Crystal  Theory  Remark  Unrelaxed work of separation [J/m²]
crystalline HfN–amorphous HfO₂ interface  ML-r2SCAN  a learned potential made the glass  2.78
largely disordered Tl₃Zr–amorphous ZrO₂ interface  ML-r2SCAN  a learned potential made the glass  1.61
W3Tc on amorphous HfSiO4  ML-r2SCAN  a learned potential made the glass  1.76
TaBa–amorphous HfO₂ interface  ML-r2SCAN  a learned potential made the glass  2.30
CdW–amorphous HfO₂ interface  ML-r2SCAN  a learned potential made the glass  0.81
crystalline W₃TaN₄–amorphous Al₂O₃ interface, interfacial oxygen 7 nm⁻²  ML-r2SCAN  a learned potential made the glass  3.38
largely disordered Ga on amorphous HfO2 with 7 O/nm² between them  ML-r2SCAN  a learned potential made the glass  3.14
WY on amorphous HfO2  ML-r2SCAN  a learned potential made the glass  3.38